Estimated by a model fitted to DFT

Q: What does surrogate r2SCAN+rVV10 give for I4/mcm KInTe2(110) on I-42d AgAlSe2(110)?
A: The work of interfacial separation is 0.83 J/m2.

Task: estimate the surrogate r2SCAN+rVV10 result for cubic PdCu₃(111)/orthorhombic Ge₂ON₂(100) (remark: this method failed a lab check: work of separation).
Answer: work of interfacial separation 2.27 J/m2

Task: estimate the surrogate r2SCAN+rVV10 result for L12-ordered CuAu₃(111)/hexagonal BaAg₅(0001).
Answer: work of interfacial separation 2.35 J/m2

Q: What does surrogate r2SCAN+rVV10 give for rhombohedral PdCoO₂(0001)/cubic YPd₃(111)?
A: The work of interfacial separation is 4.17 J/m2.

Task: estimate the surrogate r2SCAN+rVV10 result for bcc Cr(100)/cubic NbC(100).
Answer: work of interfacial separation 2.69 J/m2

Q: What does surrogate r2SCAN+rVV10 give for AlB2-type ThNi₂(101̄0)/rutile-type IrO₂(100)?
A: The work of interfacial separation is 4.56 J/m2.

Q: What does surrogate r2SCAN+rVV10 give for NiAl(110) in contact with B-ended MoB₂(0001) (rhombohedral MoB₂ structure) (remark: this method has passed no lab check, and failed one on pairs that react)?
A: The work of separation (WoS) is 3.29 J/m2.

Task: estimate the surrogate r2SCAN+rVV10 result for orthorhombic WP₂(021)/6H SiC(101̄0) (remark: this method failed a lab check: work of separation).
Answer: work of interfacial separation 3.02 J/m2